Approximate values: calculated results with some random noise added.

The approximate r²SCAN+rVV10 with HSE06 band edges data give the conduction band offset (film relative to the substrate) for cubic SnTe(100) grown on orthorhombic BaTiO3(100) as about -1.14 eV.
For a complex of Ge replacing Si and Ga replacing Si in α-quartz O2Si, we find the approximate HSE06 ε(0/-) − E_v to be about 1.63 eV.
The approximate HSE06 result for the binding energy of the complex for Li_Zn′ + V_Zn′ → (Li_Zn–V_Zn)′′ (isolated defects minus complex) of Li on Zn's site next to a vacancy of Zn in wurtzite ZnO (P63mc) (remark: Li_Zn probably holds its hole too weakly here) is -0.18 eV.
The energy relative to the main interface site (Ga site, third atomic layer of GaAs) that approximate r2SCAN assigns to Al- or Ga-site Si at the Al0.25Ga0.75As-on-GaAs(001) interface (1.56·10¹⁴ at./cm²) is about 0.0 eV.
The approximate r2SCAN functional places the lowest obtained energy ΔE_min at 4.54 Å defect spacing and charge 0, measured from the closest-pair configuration for a complex of Zn replacing Ga and O replacing N in wurtzite GaN (P6_3mc) at about 0.17 eV.
Applied to Br migration by the interstitial mechanism in ZnTe (F-43m, zinc-blende, charge -1), approximate r2SCAN gives the three-dimensional migration energy as about 0.91 eV.
The approximate r²SCAN+rVV10 with HSE06 band edges data give the conduction band offset (film relative to the substrate) for orthorhombic GeS(100) grown on tetragonal MgF2(101) as about -2.25 eV.
